Machine-learning estimates, not calculations

Compound & Symmetry & System & Method & Remark & Result \\
\hline
theta-Al2O3 & - & Re on Al's site next to Zr on Al's site & ML-estimated HSE06 & shallow levels aren't counted & thermodynamic charge transition level (0/-1) from the valence band 5.48 eV \\
bulk 2H-MoS2 & - & Li_Mo-Re_Mo pair & surrogate HSE06 & - & reaction energy gain for Li_Mo(-2) + Re_Mo(+1) → Li_Mo–Re_Mo(-1) 1.12 eV \\
zinc-blende BAs & - & nearest-neighbour configuration of a single Li interstitial and the Ti-on-B substitution & estimated HSE06 & - & binding energy in the neutral charge state 0.52 eV \\
3C-SiC & F-43m & P_Si substitutional defect in the first coordination shell of Zn on the Si sublattice & estimated HSE06 & - & binding energy (positive if they attract) (P_Si(+1) + Zn_Si(-2) → P_Si–Zn_Si(-1)) 1 eV \\
2H-AlN & - & Ga at an Al site next to Sn at an Al site & estimated HSE06 & - & binding energy (positive if they attract) (Fermi level at the conduction band's bottom) 0.06 eV \\
diamond cubic Si & Fd-3m & interstitial Co atom and the C interstitial on neighbouring sites & ML-HSE06 & - & energy lowering upon pairing, C_i(0) + Co_i(+1) → C_i–Co_i(+1) 0.99 eV \\
monoclinic HfO2 & - & Lu on the Hf site paired with O in place of one Hf atom & ML-HSE06 & - & association energy for Lu_Hf(-1) + O_Hf(-4) → Lu_Hf–O_Hf(-5) -0.34 eV \\
zinc-blende InP & F-43m & Cl on P's site next to P on In's site & ML-predicted HSE06 & - & binding energy for E_F pinned at the conduction band's bottom 1.53 eV \\
rutile GeO2 & - & K interstitial next to Sr occupying one Ge site & ML-predicted HSE06 & - & binding energy of the neutral pair 3.45 eV \\
crystalline InGaZnO4, with Ga and Zn ordered in rows & - & nearest-neighbor pair of a Si atom occupying an In site and Na replacing a Ga atom & ML-predicted HSE06 & - & binding energy associated with Na_Ga(+1) + Si_In(+1) → Na_Ga–Si_In(+2) 0.63 eV \\
bixbyite Sc2O3 & - & nearest-neighbour configuration of N substituting for O and the Li_Sc substitutional defect & ML-HSE06 & - & complex binding energy with E_F at mid-gap -0.43 eV \\
SiO2 & P3221 & 0 state of mobile interstitial P, α-quartz & surrogate r2SCAN & - & migration energy 1.07 eV \\
bixbyite In2O3 & Ia-3 & interstitial Cl next to interstitial K & ML-estimated HSE06 & - & binding energy in the neutral charge state -0.13 eV \\
bulk 2H-Se2W & P63/mmc & vanadium interstitial migration, charge state 0 & ML-HSE06 & - & migration barrier 1.43 eV \\
Hf0.5Zr0.5O2 in hafnia's polar orthorhombic form, with Hf and Zr in alternate (001) planes & - & Be replacing a Zr atom beside substitutional Al on the Hf sublattice & ML-predicted HSE06 & - & binding energy associated with Al_Hf(0) + Be_Zr(+1) → Al_Hf–Be_Zr(+1) 1.28 eV \\
ceria (CeO2) & Fm-3m & nearest-neighbour configuration of one F atom in place of a host O atom and a vacant Ce site & ML-predicted HSE06 & - & defect-pair binding energy for F_O(+1) + v_Ce(-4) → F_O–v_Ce(-3) 1.06 eV \\